Machine-learning estimates, not calculations

θ-Al2O3 (C2/m, monoclinic), As(Al)-Na(i) complex by estimated HSE -> Eb (As(Al)^{••} + Na(i)^{•} -> (As(Al)–Na(i))^{•••}, positive if bound) -1.05 eV
monoclinic HfO2 (P21/c), Sn on Hf's site next to interstitial Cr by surrogate HSE -> Eb (neutral pair from neutral constituents, positive if bound) 0.34 eV
β-Ga2O3 (C2/m, monoclinic), Br(O)-V(Ga) complex by surrogate HSE -> Eb (neutral pair from neutral constituents, positive if bound) 5.43 eV
diamond cubic Si (Fd-3m), Al on Si's site next to Sr on Si's site by estimated HSE (remark: shallow levels aren't counted) -> (0/-1) charge transition level above the VBM 0.72 eV
4H-SiC, F(C)-O(C) complex by estimated HSE (remark: shallow levels aren't counted) -> (+1/0) charge transition level above the VBM 2.64 eV
GaN, Lu(Ga)-Sn(Ga) complex by ML-estimated HSE -> Eb (n-type limit, EF = Ec, positive if bound) -0.03 eV
AlN, Ge(Al)-Li(i) complex by ML-estimated HSE (remark: shallow levels aren't counted) -> (+2/0) charge transition level above the VBM 3.9 eV
monoclinic ZrO2, Ca(Zr)-Li(Zr) complex by ML-estimated HSE -> Eb (Ca(Zr)^{×} + Li(Zr)^{×} -> (Ca(Zr)–Li(Zr))^{×}, positive if bound) 1.22 eV
bixbyite In2O3 (Ia-3, cubic), P(O)-V(In) complex by ML-predicted HSE -> Eb (P(O)^{••••} + V(In)^{×} -> (P(O)–V(In))^{••••}, positive if bound) 7.05 eV
α-quartz SiO2 (P3221, trigonal), V(O)-Na(i) complex by surrogate HSE (remark: shallow levels aren't counted) -> (+1/0) charge transition level above the VBM 6.03 eV
GaAs, Ti(Ga)-V(As) complex by surrogate HSE (remark: shallow levels aren't counted) -> (-1/-2) charge transition level above the VBM 1.31 eV
cubic Y2O3 (Ia-3, cubic), Cl(O)-Sr(Y) complex by surrogate HSE -> Eb (Cl(O)^{••} + Sr(Y)^{•} -> (Cl(O)–Sr(Y))^{•••}, positive if bound) 0.7 eV
InGaZnO4 (P2/m), Mg on In's site next to Y on Zn's site, an ordered alloy by ML-HSE -> Eb (Mg(In)^{×} + Y(Zn)^{•} -> (Mg(In)–Y(Zn))^{•}, positive if bound) 0.11 eV
rhombohedral perovskite LaAlO3, Ag(Al)-F(O) complex by ML-HSE (remark: shallow levels aren't counted) -> (+2/+1) charge transition level above the VBM 0.16 eV
beta-Si3N4 (P63/m, hexagonal), Na(Si)-Fe(i) complex by estimated HSE -> Eb (Na(Si)′ + Fe(i)^{•} -> (Na(Si)–Fe(i))^{×}, positive if bound) 2.82 eV